Ti(0001)/Sr-terminated SrSnO₃(010) interface by ML-r²SCAN+rVV10 with HSE06 band edges -> electron injection barrier -0.18 eV
Al(001) on LiTaO3(10−10) (lithium niobate structure) by ML-r²SCAN+rVV10 with HSE06 band edges -> electron injection barrier 0.65 eV
Ir(001) on NaTaO3(010) (orthorhombic perovskite structure) by ML-r²SCAN+rVV10 with HSE06 band edges -> electron injection barrier 0.88 eV
Ag(111) on LiTaO3(11−20) (lithium niobate structure) by ML-r²SCAN+rVV10 with HSE06 band edges -> electron injection barrier 1.24 eV
Y(0001) on KTaO3(110) (cubic perovskite structure) by ML-r²SCAN+rVV10 with HSE06 band edges -> electron injection barrier -0.42 eV
Cd(0001)/β-silicon nitride-type Si₃N₄(101̄0) interface by ML-r²SCAN+rVV10 with HSE06 band edges -> electron injection barrier 3.47 eV
CuPd(110) on ScN(001) (rock salt structure) by ML-r²SCAN+rVV10 with HSE06 band edges -> electron injection barrier 0.07 eV
Sb(0001)/KBr(001) interface by ML-r²SCAN+rVV10 with HSE06 band edges -> electron injection barrier 3.12 eV
Cu(111)/BaF₂(110) interface by ML-r²SCAN+rVV10 with HSE06 band edges -> electron injection barrier 4.08 eV
Cu(111)/CaSnO₃(001) interface by ML-r²SCAN+rVV10 with HSE06 band edges -> electron injection barrier 0.81 eV
Be(0001)/MgTiO₃(101̄4) interface by ML-r²SCAN+rVV10 with HSE06 band edges -> electron injection barrier 1.05 eV
Sn(100)/MgCO₃(101̄4) interface by ML-r²SCAN+rVV10 with HSE06 band edges -> electron injection barrier 2.70 eV
Zn(0001)/Al-terminated LiAlO₂(101) interface by ML-r²SCAN+rVV10 with HSE06 band edges -> electron injection barrier 2.74 eV
TiN(001)/α-silicon nitride-type Si₃N₄(0001) interface by ML-r²SCAN+rVV10 with HSE06 band edges -> electron injection barrier 3.60 eV
Re(0001) on Mg-ended KMgF3(001) (cubic perovskite structure) by ML-r²SCAN+rVV10 with HSE06 band edges -> electron injection barrier 4.68 eV
CuAu(101)/TiO2-terminated SrTiO₃(001) interface by ML-r²SCAN+rVV10 with HSE06 band edges -> electron injection barrier 0.42 eV